Machine-learned estimates follow: all values approximate what the named method would give, and none is a calculation or measurement. Some random noise has been added.

The surrogate r²SCAN functional places the relaxed work of separation (cost per unit area of detaching the film, with the impurity on the more favourable face) for Tl(0001) on MoB2(01-12) with 13.1 sulfur atoms per square nanometre where the two meet (remark: not checked against measurements) at about 0.51 J/m2.
The interfacial segregation energy (energy at the preferred interface site, taking the semiconductor interior as zero) obtained with surrogate r²SCAN for Zr5Si3 (Mn5Si3 type) on Si(111) with the Pd_i defect at the interface (remark: an idealized interface) is -1.5 eV.
For the interfacial work of separation (both surfaces relaxed, impurity retained by the one that binds it more strongly) for Zn(0001) bonded to Ti-terminated Ti5Si3(10-11) with 7.4e14 oxygen atoms per square centimetre in between (remark: not checked against measurements), the surrogate r²SCAN value is 0.8 J/m2.
The surrogate HSE Eb (positive means attraction) for neutral pair from neutral constituents for P on Si's site next to interstitial Pd in diamond cubic Si (Fd-3m) is 0.5 eV.
The complex binding energy for neutral pair from neutral constituents (> 0 is attractive) for the N interstitial complexed with a Ba dopant on a Si site in zinc blende SiGe (F-43m, #216, ordered alloy), according to surrogate HSE, is 2.2 eV.
If surrogate r²SCAN is used for the Al_i defect at the interface of Ge(001) with an overlayer of Y (remark: an idealized interface), the resulting segregation energy (final minus initial energy as the dopant leaves the semiconductor interior for the best interface site) is about -3.0 eV.
Modelling substitutional Si on the Zn site adjacent to C at an interstitial site (Si_Zn–C_i) in ZnTe with surrogate HSE, one finds that the pairing energy (positive = bound) for neutral pair from neutral constituents is about 2.6 eV.
With the surrogate r²SCAN functional, the segregation energy for substitutional beryllium on the Si site at the plane of contact between Al2Hf2O7 and Si(001) (remark: an idealized interface; a learned potential made the glass) works out to -1.4 eV.
Applied to tetragonal zirconia-structured ZrO2(101) coated with Ir(111), with hydrogen at 2.2 atoms per nm² at the boundary (remark: this method failed a lab check: a work of adhesion's change between two substrates), surrogate r²SCAN+rVV10 gives the work of separation as 1.20 J/m2.
If you need the relaxed adhesion energy (work per area to split the interface, minimized over which surface keeps the impurity) for an interface holding 8.5 atoms/nm² of nitrogen between Pd(001) and MoO2(100) (remark: not checked against measurements), surrogate r²SCAN gives about 0.3 J/m2.
Property: relaxed work of separation (impurity left on the energetically preferred surface); system: Au(111)/Pt-terminated PtCoO2(0001) with 12.5 hydrogen atoms per square nanometre between film and substrate (remark: this method has passed no lab check, and failed one on pairs that react); surrogate r²SCAN+rVV10 value: about 0.55 J/m2.
The table lists the surrogate r²SCAN relaxed work of adhesion for the Os(0001)/VB(111) stack with magnesium impurities at 4.8e14 cm⁻² between the layers (remark: not checked against measurements) as about 1.94 J/m2.
[surrogate r²SCAN] The solute segregation energy (energy with the dopant at its preferred interface site less that with it in the semiconductor) for interstitial platinum at the junction of Be and SiGe(001) (remark: an idealized interface) is -3.1 eV.
Checked the surrogate r²SCAN segregation energy (minimum dopant energy over interface sites minus its energy within the semiconductor) for the Y/SiGe(001) heterointerface hosting magnesium substituting for Si (remark: an idealized interface) and got -2.2 eV.
The short answer is that the surrogate HSE association energy for neutral defects (energy cost of separating the pair) for the Sc–P complex (Sc(i)–P(O)) in fluorite cerium dioxide is 2.1 eV.
